Estimated by a model fitted to DFT

Q: What does ML-r2SCAN give for Lu migration by the vacancy mechanism in NiSi (space group Pnma) (orthorhombic, on Si's site, paired with a vacancy of Si)?
A: The migration barrier is 2.12 eV.

Task: estimate the ML-HSE06 result for interstitial sulfur (S(i)) diffusion in ordered crystalline ZnGaInO4 (-2 charge state).
Answer: migration barrier 1.13 eV

Q: What does ML-predicted HSE06 give for Ru migration by the interstitial mechanism in ZnTe (space group F-43m) (zinc-blende, charge 0)?
A: The migration barrier is 0.94 eV.

Task: estimate the ML-predicted HSE06 result for Ge migration by the interstitial mechanism in CaF2 (space group Fm-3m) (fluorite-type, charge 0).
Answer: migration barrier 0.78 eV

Task: estimate the surrogate r2SCAN result for migration of the Zr(Ga)–v(Ga) pair in zinc-blende GaP (-2 charge state).
Answer: migration barrier 2.17 eV

Task: estimate the surrogate r2SCAN result for Co migration by the interstitial mechanism in Al2O3 (space group R-3c) (corundum, charge +2).
Answer: migration barrier 3.18 eV

Task: estimate the ML-r2SCAN result for interstitial nitrogen (N(i)) diffusion in zinc-blende CdTe (-2 charge state).
Answer: migration barrier 1.08 eV

Q: What does surrogate r2SCAN give for interstitial manganese (Mn(i)) diffusion in bixbyite Sc2O3 (neutral)?
A: The migration barrier is 0.74 eV.

Q: What does estimated r2SCAN give for migration of the Te(Ni)–v(Ni) pair in fcc Ni?
A: The migration barrier is 1.37 eV.

Q: What does surrogate r2SCAN give for interstitial nickel (Ni(i)) diffusion in polar orthorhombic HfO2 (+1 charge state)?
A: The migration barrier is 1.7 eV.

Task: estimate the ML-estimated r2SCAN result for Hf migration by the vacancy mechanism in W (space group Im-3m) (bcc, on W's site, paired with a vacancy of W).
Answer: migration barrier 1.98 eV

Q: What does ML-HSE06 give for interstitial phosphorus (P(i)) diffusion in bulk 2H-WSe2 (neutral)?
A: The migration barrier is 1.06 eV.